Surrogate-model predictions

4H-SiC, C-site Sn with an adjacent C vacancy carrying total charge -1 by surrogate HSE06 -> energy barrier for diffusion (excluding formation) 5.04 eV